triclinic Ba<sub>2</sub>Zr<sub>3</sub>ReF<sub>20</sub> (P1) / ML-r²SCAN / static permittivity: 8.4
orthorhombic Ag<sub>2</sub>HgGe<sub>3</sub>SeS<sub>5</sub> (Cmmm) / ML-r2SCAN and r2SCAN+rVV10 / static permittivity: 12.5
triclinic LiYMgWN<sub>4</sub> (P1) / ML-r2SCAN+rVV10 / static permittivity: 12.0
cubic Y<sub>2</sub>Co<sub>3</sub>SnTe<sub>4</sub>S<sub>4</sub> (P-43m) / ML-r2SCAN+rVV10 / static permittivity: 15.0
LiYSnWO6 (P21) / ML-r²SCAN / static permittivity: 23.2
Zn3Te2S (Cc) / ML-r2SCAN+rVV10 / static permittivity: 10.1
cubic Na<sub>5</sub>NiAsF<sub>12</sub> (P2<sub>1</sub>3) / ML-r2SCAN+U and HSE06 / static permittivity: 6.04
triclinic GeSb<sub>4</sub>SiS<sub>7</sub>(GdS<sub>3</sub>)<sub>2</sub> (P1) / ML-HSE / static permittivity: 19.1
monoclinic Cs<sub>3</sub>ScTl<sub>3</sub>AsSe<sub>6</sub> (Pc) / ML-r2SCAN and r2SCAN+rVV10 / static permittivity: 12.9
Mg2Be3Ge10P10 (I213) / ML-r²SCAN / static permittivity: 14.8
orthorhombic Ba<sub>6</sub>CaSn(BO<sub>3</sub>)<sub>6</sub> (Pnma) / ML-r2SCANh / static permittivity: 10.7
triclinic C<sub>6</sub>H<sub>5</sub>BrN<sub>2</sub>O<sub>2</sub> (P-1) / ML-r²SCAN / static permittivity: 4.49